amorphous Co64P8Al19Zr9 by ML-r²SCAN (remark: a learned potential made the glass) => energy of formation -0.21 eV per atom
a-Al0.73Ba0.14Si0.13O0.84N0.43 by ML-r²SCAN+rVV10 (remark: a learned potential made the glass) => energy of formation -2.52 eV per atom
a-Zr0.84Al0.16O1.13N0.53 by ML-r²SCAN+rVV10 (remark: a learned potential made the glass) => energy of formation -2.92 eV per atom
a-Al2O3-ZrO2-SiO2 (35.7 mol% ZrO2 and 9.3 mol% SiO2, balance Al2O3) by ML-r²SCAN+rVV10 (remark: a learned potential made the glass) => energy of formation -3.31 eV per atom
a-C0.63H0.37 (mass density 2.759 g cm⁻³) by ML-r²SCAN+rVV10 (remark: a learned potential made the glass) => energy of formation 0.33 eV per atom
amorphous C65Si27N5H3 at 2.029 g/cm³ by ML-r²SCAN+rVV10 (remark: a learned potential made the glass) => energy of formation 0.43 eV per atom
amorphous Ti78Mg22 oxynitride with 28% N by ML-r²SCAN+rVV10 (remark: a learned potential made the glass) => energy of formation -2.72 eV per atom
amorphous Si35Sr32Y26Hf7 oxide by ML-r²SCAN+rVV10 (remark: a learned potential made the glass) => energy of formation -3.42 eV per atom
amorphous N48Si27B11H14 at 1.827 g/cm³ by ML-r²SCAN+rVV10 (remark: a learned potential made the glass) => energy of formation -0.86 eV per atom
a-TiO2-BaO (29 mol% BaO, balance TiO2) by ML-r²SCAN+rVV10 (remark: a learned potential made the glass) => energy of formation -3.39 eV per atom
a-Hf0.33Si0.23Al0.23Y0.21O0.71N0.71 by ML-r²SCAN+rVV10 (remark: a learned potential made the glass) => energy of formation -2.46 eV per atom
a-Si0.66Al0.34O1.62N0.14 by ML-r²SCAN+rVV10 (remark: a learned potential made the glass) => energy of formation -2.83 eV per atom
a-TiO2-GeO2-Ta2O5 (33.5 mol% GeO2 and 11.7 mol% Ta2O5, balance TiO2) by ML-r²SCAN+rVV10 (remark: a learned potential made the glass) => energy of formation -2.76 eV per atom
a-Sb28Pb26S24Se22 by ML-r²SCAN+rVV10 (remark: a learned potential made the glass) => energy of formation -0.29 eV per atom
a-Te61Sb17Ge15P7 by ML-r²SCAN+rVV10 (remark: a learned potential made the glass) => energy of formation 0.06 eV per atom
amorphous Ge96Zr4 oxide by ML-r²SCAN+rVV10 (remark: a learned potential made the glass) => energy of formation -1.77 eV per atom
a-SiO2-SrO-Al2O3 (40.9 mol% SrO and 17 mol% Al2O3, balance SiO2) by ML-r²SCAN+rVV10 (remark: a learned potential made the glass) => energy of formation -3.23 eV per atom
Fe63Co24Zr13 amorphous alloy by ML-r²SCAN (remark: a learned potential made the glass) => energy of formation 0.03 eV per atom
amorphous Zn18Sb35Te47 by ML-r²SCAN+rVV10 (remark: a learned potential made the glass) => energy of formation -0.09 eV per atom
amorphous Al46Ca38Ba16 oxynitride with 50% N by ML-r²SCAN+rVV10 (remark: a learned potential made the glass) => energy of formation -2.14 eV per atom
a-Se91Ta9 by ML-r²SCAN+rVV10 (remark: a learned potential made the glass) => energy of formation -0.10 eV per atom
a-Ta2O5-Al2O3-HfO2 (29.1 mol% HfO2 and 24.8 mol% Al2O3, balance Ta2O5) by ML-r²SCAN+rVV10 (remark: a learned potential made the glass) => energy of formation -3.18 eV per atom
a-Se36Te30Ge23Ag11 by ML-r²SCAN+rVV10 (remark: a learned potential made the glass) => energy of formation -0.05 eV per atom
amorphous Ga42As13Ge6Se39 by ML-r²SCAN+rVV10 (remark: a learned potential made the glass) => energy of formation -0.41 eV per atom
amorphous Hf46La30Sc24 oxide by ML-r²SCAN+rVV10 (remark: a learned potential made the glass) => energy of formation -3.77 eV per atom
amorphous Al55Hf23Pb22 oxide by ML-r²SCAN+rVV10 (remark: a learned potential made the glass) => energy of formation -3.02 eV per atom
a-Hf0.63Al0.2Si0.17O1.2N0.47 by ML-r²SCAN+rVV10 (remark: a learned potential made the glass) => energy of formation -2.90 eV per atom
amorphous Al2O3/CaO-doped SiO2 (12.4 mol% Al2O3 and 7.9 mol% CaO) by ML-r²SCAN+rVV10 (remark: a learned potential made the glass) => energy of formation -3.04 eV per atom
amorphous Fe64Ti36 oxide by ML-r²SCAN+rVV10 (remark: a learned potential made the glass) => energy of formation -2.58 eV per atom
a-Se36Ge26S26B12 by ML-r²SCAN+rVV10 (remark: a learned potential made the glass) => energy of formation -0.29 eV per atom
a-Si0.4Y0.32Al0.28O1.15N0.36 by ML-r²SCAN+rVV10 (remark: a learned potential made the glass) => energy of formation -2.85 eV per atom
amorphous Ga6As6Se51Te37 by ML-r²SCAN+rVV10 (remark: a learned potential made the glass) => energy of formation -0.01 eV per atom